At the ML-r²SCAN+rVV10 with HSE06 band edges level, single-layer MoSe2 on a Bi (0001) electrode (remark: this method failed a lab check) shows a barrier height Φ_Bn of 0.3 eV.
According to ML-r²SCAN+rVV10 with HSE06 band edges, single-layer InSe on a Sc (10-10) electrode (remark: this method failed a lab check) has a barrier height Φ_Bn of 0.9 eV.